| Compound | Symmetry | Case | Functional | Remark | Result |
|---|---|---|---|---|---|
| Cs2 F4 O1 Se1 | Cmcm | - | ML-r2SCAN + spin-orbit coupling | - | spin-orbit-induced spin splitting in the conduction band 0.0 meV |
| C9H8ClIOV | P2_1 | - | ML-r2SCAN + spin-orbit coupling | - | r2SCAN+SOC band gap 2.09 eV |
| O4 P1 Ti1 | I4_1md | - | ML-HSE06 | - | n 1.87 |
| Hf2 Ta1 Ti3 V2 Zn1 | P1 | - | ML-r²SCAN | - | ε_2^inter(0.5 eV) 82 |
| Cd6 S1 Se1 Te4 | P2_1/m | temp. 300 K | ML-r²SCAN | - | median v_g of heat-carrying phonons 1.44 km/s |
| Al1 As2 Ga1 | R3m | V_Al center, growth conditions giving the lowest defect formation energy | ML-r2SCAN with HSE06 band edges | further charges may be stable | formation energy at the VBM for charge state +2 2.70 eV |
| Al2 B1 Fe4 O12 Rh1 | P1 | - | ML-r2SCAN+U and HSE06 | - | highest longitudinal-optic (LO) polar mode frequency 1040 cm^-1 |
| Mo1 O14 S2 Sb2 | R-3 | - | ML-r2SCAN+rVV10 shifted to the HSE06 gap | - | RI at 589 nm 1.99 |
| Ge12 Ta3 V1 Y4 | P-4m2 | - | ML-r²SCAN | probably metallic, and in good metals electrons carry most of the heat | κ_min 0.88 W/(m K) |
| amorphous Ge61Y24La15 oxynitride with 22% N | - | - | ML-r2SCAN with HSE06's shift | a learned potential made the glass; this method failed a lab check | refractive index at a wavelength of 633 nm 1.989 |
| As1 B1 | F-43m | H_i center, growth conditions giving the lowest defect formation energy | ML-r2SCAN with HSE06 band edges | further charges may be stable | formation energy at the VBM for charge state 0 3.40 eV |
| Mg1 O1 V3 | Pmmm | - | ML-r²SCAN | - | solar absorptance of an opaque sample 43.5 % |
| Mo1 Ni2 O2 Se4 Zr1 | Cm | - | ML-r²SCAN | - | net magnetization 0.008 T |
| Nb2 Pt3 Se8 | Pbam | - | ML-r²SCAN | - | elastic stiffness constant C44 23.7 GPa |
| Pd4S | Fdd2 | - | ML-r²SCAN | - | T_vis of a 10 nm film 27.0 % |
| Ba2 S2 Se2 Sn1 | P2_1/m | - | ML-r2SCAN+rVV10 | - | estimated volumetric deformation potential of the energy gap 0.59 eV |